Estimates for ideal, clean interfaces

When FeNi(001) on an AlAs(110) substrate is calculated with ML-r2SCAN+rVV10 (remark: this method failed a lab check: work of separation), the interface separation energy is 2.14 J/m2.
When Fm-3m Ir(100) on R-3m RbHoS2(0001) is calculated with ML-r2SCAN+rVV10 (remark: this method failed a lab check: work of separation), the interface separation energy is 0.45 J/m2.
We ran ML-r2SCAN+rVV10 on Be(0001) on a Ba2ZnN2(110) substrate (remark: this method failed a lab check: work of separation) and found that its interface separation energy is 0.96 J/m2.
We ran ML-r2SCAN+rVV10 on Cu(110) on a LaCuO2(01-12) substrate (remark: this method failed a lab check: work of separation) and found that its interface separation energy is 1.29 J/m2.
We ran ML-r2SCAN+rVV10 on PtTe2(0001) on a LaRu2(111) substrate and found that its interface separation energy is 1.78 J/m2.
We ran ML-r2SCAN+rVV10 on NiSb(10-10) on a Zr(0001) substrate and found that its interface separation energy is 2.96 J/m2.
When Ag(100) on an In4Se3(010) substrate is calculated with ML-r2SCAN+rVV10 (remark: this method failed a lab check: work of separation), the interface separation energy is 0.6 J/m2.
When Ba(110) on a scheelite-structured LiYF4(101) substrate is calculated with ML-r2SCAN+rVV10 (remark: this method failed a lab check: a work of adhesion's change between two substrates), the work of interfacial separation per unit area is 0.52 J/m2.
We ran ML-r2SCAN+rVV10 on I4/mcm Ir3Si(101) on F-43m Li2AgSb(110) (remark: this method failed a lab check: work of separation) and found that its interface separation energy is 2.4 J/m2.
We ran ML-r2SCAN+rVV10 on Al(100) on a PrScO3(001) substrate (remark: this method failed a lab check: work of separation) and found that its interface separation energy is 1.48 J/m2.
When In(101) on a SrCO3(001) substrate is calculated with ML-r2SCAN+rVV10 (remark: this method failed a lab check: work of separation), the interface separation energy is 0.42 J/m2.
We ran ML-r2SCAN+rVV10 on Ag2BaSnSe4(010) on an Ag2BaSnS4(010) substrate and found that its interface separation energy is 0.85 J/m2.
We ran ML-r2SCAN+rVV10 on RbCl(100) on a Ca4As2O(001) substrate and found that its interface separation energy is 0.7 J/m2.
We ran ML-r2SCAN+rVV10 on YbSi2(10-11) on a NiAl(111) substrate and found that its interface separation energy is 3.05 J/m2.
We ran ML-r2SCAN+rVV10 on Sn(100) on a Co3O4(110) substrate (remark: this method failed a lab check: work of separation) and found that its interface separation energy is 1.78 J/m2.
When P2O5(100) on a RbBr(100) substrate is calculated with ML-r2SCAN+rVV10, the interface separation energy is 0.16 J/m2.